- Cs2Pt3O4 in Fmmm, (001) surface, from the bulk band edges: ML-r²SCAN+rVV10 ionization potential 1.98 eV
- interface of Al0.125In0.875P with Al0.4375Ga0.5625As0.8125Sb0.1875, (001) orientation, at the in-plane lattice constant of GaAs: ML-HSE06 + spin-orbit coupling (remark: this method failed a lab check) electron barrier from the first layer into the second 0.34 eV
- PtSc2ZrO6 in C2/m, (110) surface: an ML model of the study of adsorption in HSE06+D4 (starting from r²SCAN's structures) adsorption energy of O by HSE06+D4 2.31 eV
- amorphous Ge35S13Sb29Te23: ML-r²SCAN+rVV10 (remark: a learned potential made the glass) density 5.33 g/cm³
- GaLu/a-HfSiO4 stack: ML-r2SCAN meta-GGA (remark: a learned potential made the glass) unrelaxed work of separation 2.33 J/m²
- lithium mercury uranium chloride LiHgUCl6 in P-42m: ML-HSE06 hybrid DFT predicted band gap 2.17 eV
- cubic GaAs(100)/cubic Co3O4(100) junction: ML-r²SCAN+rVV10 (remark: this method failed a lab check) work of separation 2.52 J/m²
- Ag-Zn-Ga compound Ag3Zn2Ga6 in R-3m: ML-r2SCAN meta-GGA predicted band gap 0.00 eV
- Bi3Ni on amorphous ZrO2 with 4.5 O/nm² between them: ML-r2SCAN meta-GGA (remark: a learned potential made the glass; this method failed a lab check) effective work function 4.80 eV
- C20H10O18Sc2 in P-1: ML-r²SCAN+rVV10 predicted band gap 2.89 eV
- Ba3CdB8S16 in P2: ML-r2SCAN meta-GGA shear modulus 24.1 GPa
- magnesium indium selenide Mg3In2Se6 in R3, Se-on-Mg antisite defect: ML-HSE06 hybrid DFT (remark: further charges may be stable) transition level above valence band (+1/0) 0.66 eV